Task: estimate the ML-r²SCAN result for amorphous Mg0.52Si0.24Al0.18Ti0.06O1.046N0.23 (remark: a learned potential made the glass).
Answer: ΔEf -2.60 eV per atom

Q: What does ML-r²SCAN give for amorphous Al0.55Si0.45O0.863N0.575 (remark: a learned potential made the glass)?
A: The ΔEf is -2.21 eV per atom.